{"formula": "Mg3Fe6TeO15", "sg": "No. 161", "xc": "ML-r²SCAN+U", "estimated electronic band gap [eV]": 2.2}
{"formula": "P63/mmc Nb2AlC(0001) on P-3m1 La2O2Se(0001)", "xc": "ML-r²SCAN+rVV10 with HSE06 band edges", "remark": "this method failed a lab check", "n-SBH [eV]": 0.6}
{"formula": "P-3m1 CaMg2Bi2(0001) on Pnma YF3(101)", "xc": "ML-r²SCAN+rVV10 with HSE06 band edges", "E_v(film) - E_v(substrate) [eV]": 7.0}
{"formula": "C19H16FeOS", "sg": "No. 1", "xc": "ML-r2SCAN meta-GGA", "remark": "without LO-TO splitting", "top zone-centre optical mode [cm-1]": 3179}
{"formula": "amorphous Ti90Ba10 oxide", "xc": "ML-r²SCAN+rVV10", "remark": "a learned potential made the glass", "ΔE_form [eV/atom]": -3.3}
{"formula": "K2Co3Cu3Ir9", "sg": "No. 119", "xc": "ML-r2SCAN meta-GGA", "ΔH_f [eV/atom]": 0.1}
{"formula": "Ag16Hg7CdF8Br24", "sg": "No. 8", "xc": "ML-HSEsol", "estimated electronic band gap [eV]": 1.8}
{"formula": "RbScZr2O6", "sg": "No. 162", "xc": "ML-r2SCAN meta-GGA", "ΔH_f [eV/atom]": -3.4}
{"formula": "TiRe/GaN(0001) Schottky contact", "xc": "ML-r²SCAN with HSE06 band edges", "remark": "this method failed a lab check", "n-SBH [eV]": 0.3}
{"formula": "Pu3GaO", "sg": "No. 63", "case": "(130) surface plane", "xc": "ML-r²SCAN+rVV10", "surface formation energy [J/m^2]": 1.2}
{"formula": "Li3ScRh2SeS2O3", "sg": "I222", "xc": "ML-r2SCAN meta-GGA", "r2SCAN-calculated ε_inf": 9}
{"formula": "RbIn5Te8", "sg": "No. 119", "case": "(112) surface plane, from the bulk band edges", "xc": "ML-HSE06 hybrid DFT", "VBM depth below vacuum [eV]": 5.6}
{"formula": "IrO2/Cd2SeTe(001) Schottky contact", "xc": "ML-r2SCAN meta-GGA", "specific interfacial energy [J/m^2]": -0.1}
{"formula": "YCoAu2", "sg": "No. 59", "case": "(021) surface plane", "xc": "ML-r2SCAN meta-GGA", "work function Φ [eV]": 4.0}
{"formula": "PtSiBi", "sg": "C2/m", "case": "(13-1) surface", "xc": "ML-r2SCAN meta-GGA", "work function Φ [eV]": 4.4}
{"formula": "Al(111) on a rock salt-structured TaC(001) substrate", "xc": "ML-r²SCAN+rVV10", "remark": "this method failed a lab check", "ideal work of separation (W_sep) [J/m^2]": 1.8}